Rough figures, taken from calculations and perturbed at random

Calculations on Pt interstitial, q = 0 in MgO (rock-salt) with approximate HSE06 yield a migration barrier (in all three dimensions) of 0.88 eV.
With approximate r2SCAN, we obtain for Si atom at an interstitial site with charge +2 in bulk hexagonal BN a migration barrier (within the (0 0 1) plane) of 0.59 eV.
Calculations on migration of interstitial Sn in SiC in F-43m (3C, charge +2) with approximate r2SCAN (remark: The final single points moved r2SCAN's barrier by +0.29 eV, so it depends on the k-points, or on which electronic state a run finds; In r2SCAN another form that isn't compact lies up to 0.3 eV below the one that the barrier counts from; At the lowest form or the saddle a carrier is only weakly bound, and spreads over much of the supercell; At the highest saddle the closed shell isn't the lowest electronic state) yield a diffusion barrier (in all three dimensions) of 4.27 eV.
Calculations on the Mg_Al-V_Al pair in fcc Al with approximate r2SCAN yield a migration barrier (in all three dimensions) of 1.28 eV.
With approximate r2SCAN, we obtain for mobile interstitial Hf [+2] in zinc-blende GaSb (unpaired electrons: 2) (remark: If the spin changes on the way, to 0 unpaired electrons, the barrier in r2SCAN could be as low as 1.38 eV) a migration enthalpy (in all three dimensions) of 1.64 eV.
Calculations on Sb_i in charge state -1 in HfSiO4 (zircon-type) with approximate r2SCAN yield an activation energy for migration (along [0 0 1]) of 0.08 eV.
Calculations on Co substituting Nb and migrating via a Nb vacancy in Nb in Im-3m (bcc) with approximate r2SCAN yield a migration energy (in all three dimensions) of 1.58 eV.
With approximate r2SCAN, we obtain for S on O moving with a neighbouring V_O carrying total charge +2 in Al2O3 (corundum) a hopping barrier for long-range diffusion (in all three dimensions) of 2.57 eV.
Calculations on In-site Y with an adjacent In vacancy [-3] in In2O3 in Ia-3 (bixbyite) with approximate r2SCAN yield an energy barrier for diffusion (excluding formation) (in all three dimensions) of 2.14 eV.
Calculations on Ta on interstitial sites [+5] in BeO (wurtzite) with approximate HSE06 (remark: r2SCAN's barrier changed by +0.32 eV from the smaller supercell to the larger, so it may not be converged in the cell's size; In r2SCAN another form that isn't compact lies up to 0.2 eV below the one that the barrier counts from) yield a kinetic barrier to long-range diffusion (within the (0 0 1) plane) of 2.16 eV.
With approximate r2SCAN, we obtain for the In_Ni–V_Ni complex in fluorite-type NiSi2 (remark: In r2SCAN the search met a form with two or more host atoms on other elements' sites, 3.3 eV under the path's top) an energy barrier for diffusion (excluding formation) (in all three dimensions) of 4.11 eV.
With approximate r2SCAN, we obtain for Mn migration by the interstitial mechanism in SiGe in F-43m (ordered zinc-blende, charge 0, unpaired electrons: 3) an energy barrier for diffusion (excluding formation) (in all three dimensions) of 0.67 eV.